1. bilayer TaAgP2S6: ML-r2SCAN+rVV10 (remark: this method failed a lab check) reversible work of separation per unit interface area 0.25 J/m^2